Estimates, from a fitted model

ML-estimated isotropic shear modulus [GPa]:
Hf₅₄Ni₁₇ (space group Immm) = 41.9
Na₀.₁Li₀.₉Br = 15.2
TmReO = 94
Rb₄Mn₂CuF₁₄ = 11.5
Co₂SiC = 110
HfAsMn (space group P6₃/mmc) = 74
CeZrNi = 23.0
Cl2O5 = 7.2
NdAgCdAs₂ = 33.1
TiNbMo = 55
CaNd2Al2O7 (space group I4/mmm) = 108
Zr₃Nb₄O₁₆ = 69
Rh₀.₈₈₅Cr₀.₀₉₅₂Nb₀.₀₁₆₈S₀.₀₀₁₈ = 143
Cd₂Si = 33.3
TiN₂ = 194
CdGe₀.₃Si₀.₇As₂ = 31.8